Machine-learning estimates, not calculations

{"compound": "ferroelectric orthorhombic hafnium(IV) oxide", "system": "tellurium–vacancy defect pair (Te_O–V_Hf)", "method": "ML-estimated HSE06", "binding energy of the complex (Fermi level at the host's own trapped hole's level, positive = bound) [eV]": 6.23}
{"compound": "cubic diamond (carbon)", "system": "germanium–platinum defect pair (Ge_C–Pt_C)", "method": "ML-HSE06", "binding energy of the complex (Fermi energy at the valence band edge, positive = bound) [eV]": 0.29}
{"compound": "alpha-quartz silicon(IV) oxide", "space_group": "P3₂21", "system": "gallium–lithium defect pair (Ga_O–Li_Si)", "method": "surrogate HSE06", "binding energy of the complex (Ga_O (q = +1) + Li_Si (q = -2) → (Ga_O–Li_Si) (q = -1), positive = bound) [eV]": 6.51}
{"compound": "β-trisilicon tetranitride", "system": "yttrium–carbon defect pair (Y_Si–Cᵢ)", "method": "estimated HSE06", "remark": "shallow levels aren't counted", "transition level ε(0/-) measured from the VBM [eV]": 2.76}
{"compound": "SnO₂ (tin(IV) oxide)", "space_group": "P4₂/mnm", "system": "interstitial nitrogen diffusion, rutile, -3 charge state", "method": "surrogate HSE06", "migration barrier [eV]": 1.5}
{"compound": "2H-moly disulfide", "system": "magnesium–phosphorus defect pair (Mg_Mo–P_S)", "method": "ML-estimated HSE06", "binding energy of the complex (neutral pair from neutral constituents, positive = bound) [eV]": 1.3}
{"compound": "h-boron nitride", "system": "chlorine–hydrogen defect pair (Cl_N–Hᵢ)", "method": "estimated HSE06", "binding energy of the complex (neutral pair from neutral constituents, positive = bound) [eV]": 3.83}
{"compound": "cubic calcium difluoride", "system": "gallium–gallium defect pair (Ga_Ca–Ga_Ca)", "method": "ML-estimated HSE06", "binding energy of the complex (neutral pair from neutral constituents, positive = bound) [eV]": 1.78}
{"compound": "alpha-aluminum(III) oxide", "system": "lithium–titanium defect pair (Li_Al–Ti_Al)", "method": "estimated HSE06", "remark": "shallow levels aren't counted", "transition level ε(-/2-) measured from the VBM [eV]": 5.17}
{"compound": "TiO₂ (titanium(IV) oxide)", "space_group": "P4₂/mnm", "system": "interstitial lutetium diffusion, rutile, +3 charge state", "method": "estimated HSE06", "migration barrier [eV]": 1.68}
{"compound": "HfZrO4", "space_group": "Pc", "system": "Ti on Hf's site next to W on Hf's site, an ordered alloy", "method": "estimated HSE06", "binding energy of the complex (Fermi energy at mid-gap, positive = bound) [eV]": 0.28}
{"compound": "Si (elemental silicon)", "space_group": "Fd3̄m", "system": "diffusion of silicon-site tin via silicon vacancies, diamond-cubic, -2 charge state", "method": "ML-r²SCAN", "migration barrier [eV]": 1.55}